# Surrogate-model predictions for known or invented materials

ML-r2SCAN run on orthorhombic ScLi2 (Cmcm) finished: C33 = 58 GPa